Estimates only: a machine-learned model predicted what each named method would give, and no value below is a calculation or measurement. Some random noise has been added.

System: Ru_i-W_i in diamond cubic Si (Fd-3m); functional: estimated HSE; binding energy E_b for neutral defects (positive = bound): 1.2 eV.
At the estimated HSE level, the binding energy Eb (positive if bound) for neutral defects for Te at a substitutional site complexed with the Ag interstitial in α-Ge is 0.5 eV.
Modelling a vacant site bordered by two Mg and one N in substitutional positions in diamond cubic Si (Fd-3m) (remark: all defects neutral) with estimated HSE, one finds that the total cluster binding energy is 5.7 eV.
For a system consisting of the Bi3V cluster in diamond cubic Si (Fd-3m) after capturing interstitial Ta, the estimated HSE attachment energy (one extra neutral interstitial joining a neutral cluster, positive if bound) is 1.06 eV.
Turning to a single Cl interstitial trapped by a vacant site bordered by two B in substitutional positions in diamond-cubic Ge (Fd-3m) (remark: all defects neutral), the estimated HSE stepwise interstitial binding energy amounts to 3.97 eV.
The estimated HSE result for the overall cluster binding energy (all species neutral, positive when more stable than the fully separated parts) of a dopant-vacancy complex of composition BiMgV in diamond cubic silicon (Fd-3m) is 4.5 eV.
Estimated HSE puts the binding energy E_b for neutral pair from neutral constituents (positive if bound) for the Scᵢ-Sn_Si associate in zincblende Si₀.₅Ge₀.₅ (ordered alloy) at about 0.4 eV.
In estimated HSE, the Eb (positive means attraction) for neutral pair from neutral constituents associated with Al on Ge's site next to N on Ge's site in diamond-cubic Ge (Fd-3m) is 1.76 eV.
Method: estimated HSE; property: binding energy Eb for neutral pair from neutral constituents (positive = bound); structure: the N_Si–Co_Ge center in zinc-blende Si0.5Ge0.5 (F-43m, ordered alloy phase); value: 1.56 eV.
